SrCa2WO6 (R3) by ML-r2SCAN meta-GGA -> hole mass 8.3 m_e
trigonal NiGaIO$_6$ (P$\bar{3}$1c) by ML-r2SCAN meta-GGA -> hole mass 7.7 m_e
RbMgSb (P4/nmm) by ML-r2SCAN+rVV10 -> hole mass 0.69 m_e
Cs2AgTlCl6 (Fm-3m) by ML-r2SCAN+rVV10 -> hole mass 0.60 m_e
NaTlHfF6 (P-31c) by ML-r2SCAN meta-GGA -> hole mass 1.48 m_e
Dy2SnSe2SO8 (P-1) by ML-r2SCAN meta-GGA -> hole mass 4.1 m_e
rhombohedral Na$_2$YAtO$_6$ (R$\bar{3}$) by ML-r2SCAN meta-GGA -> hole mass 3.8 m_e
Lu6MnIn5O18 (Cm) by ML-r2SCAN meta-GGA -> hole mass 12.3 m_e
cubic As$_4$P$_2$O$_9$ (I$\bar{4}$3m) by ML-r2SCAN+rVV10 -> hole mass 3.14 m_e
triclinic Ta$_4$Bi$_2$Mo$_4$W$_2$Se$_2$O$_{29}$ (P1) by ML-r2SCAN+rVV10 -> hole mass 5.0 m_e
HgGa2S4 (I-4) by ML-r2SCAN+rVV10 -> hole mass 1.24 m_e
rhombohedral Fe$_3$O$_3$(AsO$_4$) (R3m) by ML-r2SCAN+U -> hole mass 3.3 m_e
trigonal YAgAsBr (P$\bar{3}$m1) by ML-r2SCAN+rVV10 -> hole mass 0.78 m_e
orthorhombic TlSb$_2$RhS$_4$ (Cmc2$_1$) by ML-r2SCAN+rVV10 -> hole mass 0.91 m_e
tetragonal InGaSb$_2$ (P$\bar{4}$m2) by ML-r2SCAN+rVV10 -> hole mass 0.300 m_e
orthorhombic Fr$_2$RbF$_3$ (Immm) by ML-r2SCAN meta-GGA -> hole mass 1.98 m_e